Estimated by a model fitted to DFT

With surrogate DFT (r2SCAN), we obtain for Hf migration by the interstitial mechanism in SiC [P63mc] (4H, charge +1) a migration barrier of 2.13 eV.